Tl3PbAl7S13 (thallium lead aluminum sulfide) (No. 161) by ML-r2SCAN => mean lattice thermal conductivity with one isotope of each element at 300 K by the Boltzmann equation in r2SCAN 0.44 W/(m K)
PbTiO3 (lead titanium oxide) (No. 87), at 300 K by ML-r2SCAN => isotopically pure lattice thermal conductivity 1.68 W/(m K)